Estimates for ideal, clean interfaces

formula & functional & remark & work of separation [J/m²] \\
\hline
YN(100) with an InNbO$_{4}$(11$\bar{1}$) overlayer & ML-predicted r2SCAN+rVV10 & - & 1.46 \\
TiN(001)/SrHfO$_{3}$(001) (orthorhombic perovskite type) interface & ML-predicted r2SCAN+rVV10 & this method failed a lab check: a work of adhesion's change between two substrates & 1.17 \\
ZrTe(10$\bar{1}$0) with an YRh$_{2}$(111) overlayer & ML-predicted r2SCAN+rVV10 & - & 1.96 \\
TiAl(101) on VC(110) (rock salt structure) & ML-predicted r2SCAN+rVV10 & this method has passed no lab check, and failed one on pairs that react & 4.76 \\
ε-GaSe(0001) with a cubic GaN(100) overlayer & ML-predicted r2SCAN+rVV10 & - & 0.39 \\
PbS(100) with a MgRh$_{2}$O$_{4}$(100) overlayer & ML-predicted r2SCAN+rVV10 & - & 1.63 \\
Re(0001)/Al-ended Ti$_{2}$AlC(0001) (211 MAX type) interface & ML-predicted r2SCAN+rVV10 & this method has passed no lab check, and failed one on pairs that react & 4.18 \\
GdSb(100) with a MgCu$_{2}$(111) overlayer & ML-predicted r2SCAN+rVV10 & - & 1.87 \\
Ce(111)/MoO$_{3}$(100) (molybdite type) interface & ML-predicted r2SCAN+rVV10 & this method failed a lab check: a work of adhesion's change between two substrates & 4.77 \\
Nb$_{4}$N$_{5}$(100) with a NbTe$_{4}$(100) overlayer & ML-predicted r2SCAN+rVV10 & - & 1.11 \\
Li$_{3}$Sb(111) with a CoF$_{2}$(100) overlayer & ML-predicted r2SCAN+rVV10 & - & 1.12 \\
Ca$_{4}$P$_{2}$O(110) with a K$_{3}$Bi(10$\bar{1}$1) overlayer & ML-predicted r2SCAN+rVV10 & - & 0.72 \\
Fm-3m Ir(110) on P-4m2 AlGaAs2(112) [zincblende (110)] & ML-predicted r2SCAN+rVV10 & this method failed a lab check: work of separation & 3.17 \\
Fd-3m ZrMo2(100) on R-3m CdCN2(01-12) & ML-predicted r2SCAN+rVV10 & this method failed a lab check: work of separation & 2.08 \\
CoAl(110)/W$_{2}$C(101) (ζ-Fe2N type) interface & ML-predicted r2SCAN+rVV10 & this method has passed no lab check, and failed one on pairs that react & 3.74 \\
BiI$_{3}$(01$\bar{1}$2) with a Pd$_{4}$Se(110) overlayer & ML-predicted r2SCAN+rVV10 & this method failed a lab check: work of separation & 1.49 \\